Surrogate-model predictions

Within ML-estimated r2SCAN+rVV10, CaH2(001) (Pnma) with a NbO(100) (Pm-3m) overlayer (remark: this method failed a lab check: work of separation) is found to have a work of separation of 1.59 J/m². BaTe2(112) (I4/mcm) with a GaAs(110) (F-43m) overlayer was studied in ML-estimated r2SCAN+rVV10, where its work of separation equals 0.62 J/m². Mo2B(101) (I4/mcm) with a TiSe2(0001) (P-3m1) overlayer was studied in ML-estimated r2SCAN+rVV10, where its work of separation equals 1.89 J/m². P6222 NbSi2(0001) on Pm-3m ScPd3(100) was studied in ML-estimated r2SCAN+rVV10, where its work of separation equals 3.83 J/m². Within ML-estimated r2SCAN+rVV10, P63/mmc Tc(0001) on I4/mcm KInTe2(110) (remark: this method failed a lab check: work of separation) is found to have a work of separation of 1.86 J/m². Within ML-estimated r2SCAN+rVV10, ThRh3(110) (Pm-3m) with a Pd2B(101) (Pnnm) overlayer is found to have a work of separation of 4.12 J/m². Within ML-estimated r2SCAN+rVV10, YH2(111) (Fm-3m) with a TiC(100) (Fm-3m) overlayer is found to have a work of separation of 2.31 J/m². BiI3(01-12) (R-3) with an AcH2(111) (Fm-3m) overlayer was studied in ML-estimated r2SCAN+rVV10 (remark: this method failed a lab check: work of separation), where its work of separation equals 1.49 J/m². Within ML-estimated r2SCAN+rVV10, Sr2Si(100) (Pnma) with a Nb3Si2(100) (P4/mbm) overlayer (remark: this method failed a lab check: work of separation) is found to have a work of separation of 1.71 J/m². Within ML-estimated r2SCAN+rVV10, P-6m2 WC(10-10) on Fm-3m Pb(111) is found to have a work of separation of 1.97 J/m². P63/m Nb3S4(10-10) on Fm-3m PaN(100) was studied in ML-estimated r2SCAN+rVV10, where its work of separation equals 2.02 J/m². Nb(100) (Im-3m) with an ErMg(111) (Pm-3m) overlayer was studied in ML-estimated r2SCAN+rVV10, where its work of separation equals 2.94 J/m². Within ML-estimated r2SCAN+rVV10, SiC(110) (F-43m) with a ZrMo2(110) (Fd-3m) overlayer (remark: this method failed a lab check: work of separation) is found to have a work of separation of 4.43 J/m². P4/mmm MnAl(001) on I-42d CuPN2(110) was studied in ML-estimated r2SCAN+rVV10 (remark: this method failed a lab check: work of separation), where its work of separation equals 2.67 J/m². Within ML-estimated r2SCAN+rVV10, PtSn(10-11) (P6_3/mmc) with a ScPt3(110) (Pm-3m) overlayer is found to have a work of separation of 3.39 J/m². Pm-3m TbHg(100) on P4/mmm BaNb7O9(001) was studied in ML-estimated r2SCAN+rVV10, where its work of separation equals 2.19 J/m².